* ordered ScBiTe$_{1.5}$S$_{1.5}$ in P1: ML-r2SCAN+rVV10 static k value 35.6
* Ag$_3$SbS$_4$ in R32: ML-r2SCAN+rVV10 average electron effective mass 0.229 m₀